Estimated by a model fitted to DFT

* R3̄m Ca₂AsI (101̄4) covered by Pm3̄m Pd₃Sn (100): estimated r2SCAN+rVV10 (remark: this method failed a lab check: work of separation) ideal work of separation 1.7 J m-2
* Fm3̄m K₂Pt (110) covered by R3̄c GaF₃ (011̄2): estimated r2SCAN+rVV10 ideal work of separation 0.8 J m-2
* Pm3̄m PdCu₃ (111) covered by I4/mmm TiAl₃ (001): estimated r2SCAN+rVV10 ideal work of separation 3.6 J m-2
* Fm3̄m LiH (100) covered by I4₁md TaAs (103): estimated r2SCAN+rVV10 (remark: this method failed a lab check: work of separation) ideal work of separation 0.7 J m-2